At the ML-r²SCAN level, the TaAl₃–diamond(110) interface shows an areal energy density of the interface of 3.76 J/m^2.